SrAu2SnSe4 in I222, Nb on Sn's site; ML-r2SCAN+rVV10 with HSE06 band edges (remark: further charges may be stable); (0/-) acceptor level above the valence band 1.02 eV
rhombohedral LiPt₃NiO₆ in R3̄c; ML-r²SCAN; modulus of elasticity in shear 60 GPa
triclinic HfNiGe₆S₅O₁₀(1 1̄ 0) slab in P1, from the bulk band edges; ML-HSE06; ionization potential (IP) 7.55 eV
IrGa–InP(110) interface; ML-r2SCAN with HSE06 band edges (remark: this method failed a lab check); electron injection barrier 0.29 eV
triclinic Ca₃La₃Hf₉N₁₄ in P1; ML-r2SCAN+rVV10; estimated band gap Eg 0.00 eV
amorphous Hf92Al8 oxynitride with 70% N; ML-r2SCAN with HSE06's shift (remark: a learned potential made the glass; this method failed a lab check); estimated Tauc gap energy ET 2.98 eV
tetragonal ReMnIr₆ in P4/mmm; ML-r²SCAN; plasma energy ħω_p 5.27 eV
Ge₀.₄₃₇₅Si₀.₅₆₂₅/In₀.₅Al₀.₅As₀.₁₂₅P₀.₈₇₅ interface (substrate: Ge(110)); ML-HSE06 + spin-orbit coupling (remark: this method failed a lab check); valence band lineup (Si₀.₅₆₂₅Ge₀.₄₃₇₅ measured from In₀.₅Al₀.₅As₀.₁₂₅P₀.₈₇₅) 0.80 eV
monolayer WSSe (Se side down) on Y(0001); ML-r2SCAN+rVV10 with HSE06 band edges (remark: this method failed a lab check); electron injection barrier 0.64 eV
WSi₂N₄ monolayer contacted by AuAl₂(111); ML-r2SCAN+rVV10 with HSE06 band edges (remark: this method failed a lab check); electron injection barrier 0.97 eV
rhombohedral Ca₄OSe₃ in R3m; ML-r²SCAN; electronic contribution to the dielectric constant from r2SCAN 3.90
non-crystalline germanium-antimony-tellurium (36 at.% Ge, 24 at.% Sb and 40 at.% Te); ML-r²SCAN (remark: a learned potential made the glass); DC dielectric constant 36.5